Estimated by a model fitted to DFT

compound	space group	system	theory	result
monoclinic HfO2	-	Sc at a Hf site beside P at a Hf site	surrogate HSE06	binding energy of the neutral pair 4.1 eV
beta-Ga2O3	-	substitutional P on the O sublattice paired with an extra, interstitial O atom	ML-estimated HSE06	binding energy (positive if they attract) (P_O(+1) + O_i(0) → P_O–O_i(+1)) 2.33 eV
monoclinic ZrO2	P21/c	Nb_Zr-Ti_Zr pair	ML-HSE06	energy lowering upon pairing, Nb_Zr(+1) + Ti_Zr(0) → Nb_Zr–Ti_Zr(+1) 0.09 eV
α-quartz SiO2	-	V_O vacancy next to a N atom at an interstitial site	ML-HSE06	binding energy when E_F lies at the valence band's top -1.21 eV
silicon	-	Cr_i-Fe_i pair	ML-predicted HSE06	binding energy with the Fermi level at mid-gap 0.28 eV
HfZrO4	Pc	complex of substitutional Zr on the O sublattice and a F interstitial, an ordered alloy	ML-predicted HSE06	energy gain upon Zr_O(+4) + F_i(-1) → Zr_O–F_i(+3) 1.79 eV
InGaZnO4	P2/m	Si_Zn substitutional defect in the first coordination shell of Y occupying one In site, an ordered alloy	estimated HSE06	complex binding energy, Si_Zn(+2) + Y_In(0) → Si_Zn–Y_In(+2) 0.1 eV
2H-WS2	P63/mmc	Re_W substitutional defect with the Sn-on-W substitution as its nearest neighbour	ML-predicted HSE06	binding energy (positive if they attract) (between neutral defects) 1.31 eV
θ-Al2O3	-	complex of P substituting for O and Se replacing an O atom	ML-estimated HSE06	charge-conserving binding energy for P_O(-1) + Se_O(0) → P_O–Se_O(-1) 0.34 eV
4H-SiC	-	F_C-S_C pair	ML-predicted HSE06	binding energy (positive if they attract) (F_C(-1) + S_C(0) → F_C–S_C(-1)) 1.66 eV
zinc-blende InP	-	iodine in place of one phosphorus atom beside gallium substituting for indium	surrogate HSE06	binding energy of the complex formed via Ga_In(0) + I_P(0) → Ga_In–I_P(0) 0.31 eV
rutile SnO2	-	complex of Sr occupying one Sn site and Sn at an interstitial site at nearest-neighbour separation	ML-predicted HSE06	binding energy (positive if they attract) (Sr_Sn(-2) + Sn_i(+4) → Sr_Sn–Sn_i(+2)) 4.19 eV
diamond-cubic Ge	Fd-3m	single F interstitial directly beside the N-on-Ge substitution	ML-HSE06	binding energy of the pair in charge state -2 0.31 eV
wurtzite GaN	-	As substituting for Ga paired with a K_i interstitial	surrogate HSE06	complex binding energy with E_F at mid-gap -0.92 eV
rhombohedral LaAlO3	-	single Ge atom replacing La with the Ba_Al substitutional defect as its nearest neighbour	ML-predicted HSE06	binding energy at E_F = the valence band's top 1.12 eV
A-type La2O3	-	O at an interstitial site and a single Mo atom replacing La side by side	estimated HSE06	binding energy, neutral complex from neutral partners 2.94 eV
wurtzite AlN	P63mc	single In atom replacing Al paired with Be at a site normally held by Al at nearest-neighbour distance	ML-HSE06	binding energy (positive if they attract) (Be_Al(0) + In_Al(0) → Be_Al–In_Al(0)) 0.09 eV
wurtzite ZnO	-	Mo replacing a Zn atom beside substitutional Cu on the Zn sublattice	estimated HSE06	energy lowering upon pairing, Cu_Zn(0) + Mo_Zn(+3) → Cu_Zn–Mo_Zn(+3) 0.17 eV
wurtzite BeO	-	substitutional Sr on the Be sublattice next to an extra, interstitial C atom	estimated HSE06	defect-pair binding energy for Sr_Be(0) + C_i(-1) → Sr_Be–C_i(-1) 1.15 eV
rutile TiO2	P42/mnm	1NN complex of F on the O sublattice with As occupying one O site	estimated HSE06	binding energy (positive if they attract) (Fermi level at mid-gap) 0.06 eV
β-Si3N4	P63/m	extra, interstitial manganese atom beside a hydrogen atom at an interstitial site	estimated HSE06	fixed-charge binding energy (q = +3) -1.16 eV
zinc-blende GaAs	-	one Cl atom in an interstitial position next to Zr occupying one Ga site	ML-estimated HSE06	binding energy (Fermi level at the valence band's top) 0.06 eV
alpha-quartz GeO2	-	S_O-Zn_Ge complex	estimated HSE06	association energy for S_O(0) + Zn_Ge(0) → S_O–Zn_Ge(0) 3.06 eV